These calculated values have been blurred a little, so none is exact

With approximate HSE06, we obtain for a vacant O site paired with a single Mg atom replacing Al at nearest-neighbour distance in α-Al2O3 an energy of the 0/-1 transition below the conduction band bottom of 3 eV.
With approximate HSE06, we obtain for the Y_Hf-V_O complex in monoclinic HfO2 a binding energy of the complex formed via Y_Hf(-1) + v_O(+2) → Y_Hf–v_O(+1) of 1.02 eV.
Calculations on Ge on Si moving with a neighbouring V_Si [-1] in SiC (3C, unpaired electrons: 3) with approximate r2SCAN (remark: If the spin changes on the way, to 1 unpaired electrons, the barrier in r2SCAN could be as low as 3.52 eV; If the spin changes on the way, to 1 unpaired electrons, the barrier in HSE06 could be as low as 3.47 eV) yield a migration enthalpy (in all three dimensions) of 3.96 eV.